Learned estimates of DFT results for possibly hypothetical materials (not simulated directly):

Within ML-r2SCAN+D3, amorphous Sb21Se63S16 (remark: a learned potential made the glass) is found to have a formation energy of -0.03 eV/atom. Within ML-r2SCAN+D3, a-Ge27Te52Se21 (remark: a learned potential made the glass) is found to have a formation energy of 0.00 eV/atom. Within ML-r2SCAN meta-GGA, amorphous Sb89Al11 oxide (remark: a learned potential made the glass) is found to have a formation energy of -1.89 eV/atom. a-Ge12Si5Te71Se12 was studied in ML-r2SCAN+D3 (remark: a learned potential made the glass), where its formation energy equals 0.04 eV/atom.